| crystal | symmetry | theory | valence-band spin-splitting coefficient α [eV Å] |
|---|---|---|---|
| Mg5OS4 | I4/mmm, no. 139 | ML-r2SCAN + SOC | 0.0000 |